Approximate values from a learned model for materials that may not exist:

ML-r²SCAN+rVV10 with HSE06 band edges predicts that the cubic LaZn(100)/trigonal GeO2(10-11) interface (remark: this method failed a lab check) has an Ec − EF at the interface of 0.05 eV. ML-r2SCAN gives Rh16Ni3CuV15Nb5(01-15) [R-3m, No. 166] a work function φ of 4.27 eV. ML-r2SCAN gives Tb2Sc3Ge4 [P21/c] a shear modulus G of 54 GPa. ML-r²SCAN with HSE06's shift gives glassy (Y2O3)0.67(Al2O3)0.33 (remark: a learned potential made the glass; this method failed a lab check) a predicted optical gap E_opt from Tauc extrapolation of 5.49 eV. ML-r²SCAN+rVV10 gives C22H18Ru2HgTe10 [P-1, No. 2] a hole effective mass mp* of 3.5 m₀. an ML model of the study of adsorption in HSE06 (starting from r²SCAN's structures) gives the (10-110) surface of Zn4CaO5 [R-3m] an energy of adsorption of CO from the Heyd–Scuseria–Ernzerhof (HSE06) functional of -0.51 eV. ML-r2SCAN gives a dilute solid solution of selenium in fcc Pt a solution enthalpy referenced to the pure solute element of 1.38 eV. ML-r²SCAN+rVV10 gives PdSnS3 [P21/c, No. 14] a hole effective mass mp* of 1.17 m₀. ML-r²SCAN+U gives NiLa2BaF10 [I-4m2, No. 119] a B0 of 77 GPa. ML-r²SCAN+rVV10 with HSE06 band edges predicts that R-3m KLaO2(10-14) on I4122 CdAs2(100) has a valence band step from CdAs2 to KLaO2 of -1.82 eV. ML-RPBE gives Cs3Ta3O12B2(10-10) [P-62m, No. 189] a RPBE ΔE_ads(*H) of -0.08 eV. an ML model of a dielectric-dependent hybrid with spin–orbit coupling predicts that the junction between β-Ga0.5Al1.5O3 and β-Al0.75In0.5Ga0.75O3 on β-Ga2O3(001) (remark: this method failed a lab check) has a valence band step from β-Al0.75In0.5Ga0.75O3 to β-Al1.5Ga0.5O3 of -0.41 eV. ML-r²SCAN+rVV10 predicts that the C40 NbGe2(10-10)/hexagonal MgB2(10-11) interface, fit 2 (remark: this method failed a lab check) has a work of separation per unit area of 2.44 J/m². ML-r2SCAN predicts that a V_Mg^{0} center in RhMg2Ge2 [C2/m, No. 12] (under magnesium-rich conditions) has a ΔEf of 1.56 eV. ML-r2SCAN predicts that Ba3Mg4Sn2Te12Mo9 [P2] has a static dielectric constant ε0 of 23.1. ML-HSE06 predicts that a Zn_Cu center in Cu2SiS3 [Cc, No. 9] (remark: further charges may be stable) has an ε(0/-1) − Ev of 2.10 eV. ML-r²SCANh predicts that Zn8KCa7O16 [Pm, No. 6] has a predicted VBM–CBM gap of 0.31 eV. ML-r²SCAN+rVV10 gives glassy Al0.6Si0.25B0.15O1.438N0.125 (remark: a learned potential made the glass) a ΔEf of -2.86 eV/atom. ML-r²SCAN+rVV10 gives Cu3GdO3 [P2/c, No. 13] a hole effective mass mp* of 2.85 m₀. ML-r2SCAN gives Cs2Li2GeO4 [P-1] an electronic contribution to the dielectric constant of 2.97. ML-r2SCAN predicts that a dilute solid solution of palladium in fcc Au has a solution enthalpy referenced to the pure solute element of -0.25 eV. ML-r²SCAN+rVV10 predicts that the hexagonal BeO(11-20)/orthorhombic Si2N2O(010) interface (remark: this method failed a lab check) has a work of separation per unit area of 2.30 J/m². ML-r²SCAN+rVV10 gives glassy (SrO)0.713(B2O3)0.17(GeO2)0.117 (remark: a learned potential made the glass) a density of 4.11 g/cm^3. ML-r2SCAN gives Ti4Y2Ba4O15 [R3, No. 146] a predicted VBM–CBM gap of 3.13 eV. ML-r2SCAN predicts that Na3MnCr3S8 [R-3m] has an electronic contribution to the dielectric constant of 7.73. ML-r²SCAN+rVV10 predicts that SnGeAs2 [R-3m, No. 166] has a predicted VBM–CBM gap of 0.00 eV. ML-r2SCAN predicts that CuGaS2 [I-42d] has an isotope-pure κph at room temperature, averaged over directions (BTE, r2SCAN) of 11.4 W/(m·K). ML-r2SCAN gives VNi2Ga on Si(110), with segregated As an interfacial energy of 0.16 J/m². ML-HSE06 gives N on O's site in Cu2ZrO3 [P1] (remark: further charges may be stable) an ε(0/-1) − Ev of 0.34 eV. ML-r²SCAN+rVV10 gives glassy SnO₂–ZrO₂–In₂O₃–ZnO (85.7 mol% SnO₂, 8.2 mol% ZrO₂, 2 mol% In₂O₃, 4.1 mol% ZnO) (remark: a learned potential made the glass) a density of 6.46 g/cm^3. ML-r²SCAN+rVV10 with HSE06 band edges gives a Ga_Ca center in CaSnSe2 [R3m, No. 160] (remark: further charges may be stable) an ε(0/-1) − Ev of 0.19 eV. ML-r²SCAN+rVV10 gives KCl(110) with a Sb(0001) overlayer (remark: this method failed a lab check) an interface separation energy of 0.19 J/m².